Estimates for ideal, clean interfaces

Q: What does surrogate r2SCAN+rVV10 give for I-42m Cu2CdGeSe4(103) deposited on Pnnm FeAs2(010)?
A: The work of separation is 0.7 J/m².

Task: estimate the surrogate r2SCAN+rVV10 result for Pnma CoB(001) on Ibam Ti6Ge5(010).
Answer: work of separation 3.5 J/m²

Task: estimate the surrogate r2SCAN+rVV10 result for Pa-3 CuS2(100) deposited on C2/m Ni3Sn4(001).
Answer: work of separation 1.2 J/m²

Task: estimate the surrogate r2SCAN+rVV10 result for Cmcm CrB(010) deposited on I-42d CuInSe2(101) (remark: this method failed a lab check: work of separation).
Answer: work of separation 2.3 J/m²

Task: estimate the surrogate r2SCAN+rVV10 result for Pb(001)/Ti5Si3(10−10) (Mn5Si3 type) (remark: this method has passed no lab check, and failed one on pairs that react).
Answer: work of separation 1.5 J/m²

Task: estimate the surrogate r2SCAN+rVV10 result for Fd-3m Si(111) deposited on Cmcm BaPdS2(010).
Answer: work of separation 1.3 J/m²

Q: What does surrogate r2SCAN+rVV10 give for Im-3m Ta(110) deposited on R-3m CuCrO2(1-102) (remark: this method failed a lab check: work of separation)?
A: The work of separation is 3 J/m².

Q: What does surrogate r2SCAN+rVV10 give for P6/mmm SrAg5(10-10) deposited on P42/mnm MgH2(100) (remark: this method failed a lab check: work of separation)?
A: The work of separation is 0.9 J/m².

Q: What does surrogate r2SCAN+rVV10 give for P63/mmc PtSb(10-10) deposited on Pna21 ZnCl2(100) (remark: this method failed a lab check: work of separation)?
A: The work of separation is 0.4 J/m².

Task: estimate the surrogate r2SCAN+rVV10 result for Pm-3m ZrIr3(100) deposited on Pnma Ir2Si(010).
Answer: work of separation 4.9 J/m²

Q: What does surrogate r2SCAN+rVV10 give for AgMg(110)/Li2O(111) (antifluorite type) (remark: this method failed a lab check: a work of adhesion's change between two substrates)?
A: The work of separation is 0.6 J/m².

Q: What does surrogate r2SCAN+rVV10 give for Sc(0001)/HfN(110) (rock salt type) (remark: this method has passed no lab check, and failed one on pairs that react)?
A: The work of separation is 3.9 J/m².

Q: What does surrogate r2SCAN+rVV10 give for Fm-3m Co(111) deposited on P-6m2 NbN(10-10)?
A: The work of separation is 3.1 J/m².

Task: estimate the surrogate r2SCAN+rVV10 result for Fm-3m Rh(111) deposited on Pnma IrGe(001).
Answer: work of separation 3.6 J/m²

Task: estimate the surrogate r2SCAN+rVV10 result for Cmcm ScSi(010) on P-3m1 AgScSe2(10-14) (remark: this method failed a lab check: work of separation).
Answer: work of separation 1.4 J/m²

Task: estimate the surrogate r2SCAN+rVV10 result for P-6m2 MoC(10-10) deposited on R-3m RbYS2(0001) (remark: this method failed a lab check: work of separation).
Answer: work of separation 0.4 J/m²

Q: What does surrogate r2SCAN+rVV10 give for Cmcm HfGe2(010) deposited on Cmc21 Ca3Ti2O7(100) (remark: this method failed a lab check: work of separation)?
A: The work of separation is 2.4 J/m².

Task: estimate the surrogate r2SCAN+rVV10 result for Fm-3m Ag(110) deposited on Fd-3m MgCu2(100).
Answer: work of separation 2.3 J/m²

Task: estimate the surrogate r2SCAN+rVV10 result for R-3m NaInS2(10-14) deposited on P-43m Cu3NbSe4(110).
Answer: work of separation 0.7 J/m²

Q: What does surrogate r2SCAN+rVV10 give for P6/mmm YSi2(11-20) deposited on Pnma PtGe(011)?
A: The work of separation is 1.7 J/m².

Q: What does surrogate r2SCAN+rVV10 give for I4/m Hf5Te4(100) deposited on Pm-3m ZrRu(110)?
A: The work of separation is 1.7 J/m².

Q: What does surrogate r2SCAN+rVV10 give for Pnnm PtGe2(110) on P63/mmc Lu(10-10)?
A: The work of separation is 3.4 J/m².

Task: estimate the surrogate r2SCAN+rVV10 result for Pnnm PtO2(110) deposited on Pa-3 MgSe2(110).
Answer: work of separation 2.4 J/m²

Task: estimate the surrogate r2SCAN+rVV10 result for Fm-3m GdSb(100) deposited on Pm-3m KHgF3(100) (remark: this method failed a lab check: work of separation).
Answer: work of separation 3.5 J/m²